compound	space group	case	method	remark	result
tetragonal HgZnSe2	#115	mercury self-interstitial, in the growth that favours it most	ML-r2SCAN+rVV10 with HSE06 band edges	further charges may be stable	defect formation energy with EF halfway between the VBM and CBM 1.2 eV
rhombohedral HgIn2Se2	#160	cobalt at an interstitial site	an ML model of the study of a defect (r2SCAN+rVV10, against HSE06's band edges)	further charges may be stable	defect formation energy at mid-gap under the most favorable growth conditions 1.4 eV
tetragonal Y2Mn2O3S2	#139	oxygen-site vacancy, in the growth that favours it most	ML-r2SCAN with HSE06 band edges	further charges may be stable	defect formation energy with EF halfway between the VBM and CBM 1.3 eV
hexagonal indium(II) selenide (InSe)	#194	indium-site vacancy, in the growth that favours it most	ML-r2SCAN+rVV10 with HSE06 band edges	further charges may be stable	defect formation energy with EF halfway between the VBM and CBM 2.0 eV
monoclinic CuTaO3	#12	tantalum self-interstitial, in the growth that favours it most	ML-r2SCAN with HSE06 band edges	further charges may be stable	defect formation energy with EF halfway between the VBM and CBM 6.3 eV
orthorhombic Y2Ta3Al7N14	#33	magnesium atom occupying an yttrium lattice site	an ML model of the study of a defect (r2SCAN, against HSE06's band edges)	further charges may be stable	defect formation energy at mid-gap under the most favorable growth conditions 0.8 eV
orthorhombic CsKPoPbSe	#53	sulfur at an interstitial site	an ML model of the study of a defect (r2SCAN+rVV10, against HSE06's band edges)	further charges may be stable	defect formation energy at mid-gap under the most favorable growth conditions 0.9 eV
triclinic Sr3LaWN5	#2	germanium atom occupying a nitrogen lattice site, in the growth that favours it most	ML-r2SCAN with HSE06 band edges	further charges may be stable	defect formation energy with EF halfway between the VBM and CBM 2.5 eV
Ge8Te7S	R3m	Te vacancy, in the growth that favours it most	ML-r2SCAN+rVV10 with HSE06 band edges	further charges may be stable	defect formation energy with EF halfway between the VBM and CBM 1.8 eV
Th3Al5AgTe14	P21/c	Ta on Te's site, in the growth that favours it most	ML-r2SCAN+rVV10 with HSE06 band edges	further charges may be stable	defect formation energy with EF halfway between the VBM and CBM 4.2 eV
InAlP2	I-42d	interstitial H, in the growth that favours it most	ML-r2SCAN with HSE06 band edges	further charges may be stable	defect formation energy with EF halfway between the VBM and CBM 1.9 eV
cubic cadmium(II) selenide (CdSe)	#216	calcium at an interstitial site	an ML model of the study of a defect (r2SCAN, against HSE06's band edges)	further charges may be stable	defect formation energy at mid-gap under the most favorable growth conditions 0.5 eV
Au3SnP7	P21/m	Se on P's site, in the growth that favours it most	ML-r2SCAN with HSE06 band edges	further charges may be stable	defect formation energy with EF halfway between the VBM and CBM 1.4 eV
monoclinic SrEr2O4	#4	scandium atom occupying an erbium lattice site, in the growth that favours it most	ML-r2SCAN with HSE06 band edges	further charges may be stable	defect formation energy with EF halfway between the VBM and CBM 0.3 eV
monoclinic Zn2Si2AsP3	#5	carbon atom occupying a phosphorus lattice site, in the growth that favours it most	ML-r2SCAN with HSE06 band edges	further charges may be stable	defect formation energy with EF halfway between the VBM and CBM 1.5 eV
tetragonal AgCuHgGeTe4	#82	nickel at an interstitial site	an ML model of the study of a defect (r2SCAN, against HSE06's band edges)	further charges may be stable	defect formation energy at mid-gap under the most favorable growth conditions 1.4 eV
NaZnPO4	P21/c	Ca on Na's site, in the growth that favours it most	ML-r2SCAN with HSE06 band edges	further charges may be stable	defect formation energy with EF halfway between the VBM and CBM 0.0 eV
Gd4Si3S12	R3c	Cr on Gd's site	an ML model of the study of a defect (r2SCAN+rVV10, against HSE06's band edges)	further charges may be stable	defect formation energy at mid-gap under the most favorable growth conditions 1.2 eV
triclinic ScPSe3S	#2	nitrogen atom occupying a selenium lattice site, in the growth that favours it most	ML-r2SCAN+rVV10 with HSE06 band edges	further charges may be stable	defect formation energy with EF halfway between the VBM and CBM 1.4 eV
hexagonal lanthanum fluoroselenide (LaSeF)	#194	lanthanum-site vacancy, in the growth that favours it most	ML-r2SCAN with HSE06 band edges	further charges may be stable	defect formation energy with EF halfway between the VBM and CBM 3.0 eV
orthorhombic Ca3ZnO4	#47	lithium atom occupying a calcium lattice site	an ML model of the study of a defect (r2SCAN, against HSE06's band edges, with one trapped carrier's self-interaction removed)	further charges may be stable	defect formation energy at mid-gap under the most favorable growth conditions -0.4 eV
rhombohedral moly disulfide (MoS2)	#160	cobalt atom occupying a molybdenum lattice site, in the growth that favours it most	ML-r2SCAN+rVV10 with HSE06 band edges	further charges may be stable	defect formation energy with EF halfway between the VBM and CBM 2.5 eV
tetragonal In2AsP	#115	hydrogen at an interstitial site	an ML model of the study of a defect (r2SCAN+rVV10, against HSE06's band edges)	further charges may be stable	defect formation energy at mid-gap under the most favorable growth conditions 1.4 eV
rhombohedral ScInSe2	#160	magnesium atom occupying a scandium lattice site, in the growth that favours it most	ML-r2SCAN+rVV10 with HSE06 band edges	further charges may be stable	defect formation energy with EF halfway between the VBM and CBM 0.1 eV